## LaPdS (space group P63/mmc)
ML-DFT-HSE06 results
predicted band gap E_g: 0.00 eV

## Sr₇Tc₂P₇Ru₁₄N₈ (space group P6̄2m)
ML-DFT-HSE06 results
predicted band gap E_g: 0.00 eV

## K5Na3Li2S10 (space group P-62m)
an ML model of an optimally tuned hybrid with spin-orbit coupling results
predicted band gap E_g: 3.47 eV

## Zn₂Ca₂As₂Se (space group R3̄m)
ML-DFT-HSE06 results
predicted band gap E_g: 1.65 eV

## Zn3Cr4Ni3Bi8S24 (space group P1)
ML-DFT-HSE06 results
predicted band gap E_g: 1.33 eV

## ZrSr₂SiO₆ (space group Fm3̄m)
ML-DFT-HSE06 results
predicted band gap E_g: 5.48 eV

## Y4STe3 (space group I4/mmm)
ML-DFT-HSE06 results
predicted band gap E_g: 0.00 eV

## NaLiZn4Sb2O2 (space group I4/mmm)
ML-DFT-HSE06 results
predicted band gap E_g: 0.17 eV

## VTlO₃ (space group Pnma)
ML-DFT-HSE06 results
predicted band gap E_g: 3.74 eV

## In₆Te₁₁Se₄ (space group Cm)
ML-DD-r2SCANH with spin-orbit coupling results
predicted band gap E_g: 1.35 eV

## RbCeZr₂O₆ (space group C2/c)
ML-DFT-HSE06 results
predicted band gap E_g: 3.25 eV

## TiCo3NiPd2Pt2 (space group Amm2)
ML-DFT-HSE06 results
predicted band gap E_g: 0.00 eV